ML estimates (not simulated directly)

With ML-r2SCAN+rVV10, we obtain for monolayer WSe2 on NiTe2 a unrelaxed work of separation of 0.30 J/m².

Calculations on Ga3Al2P3Se3 (Pmm2) with ML-HSE06 yield an estimated band gap of 1.80 eV.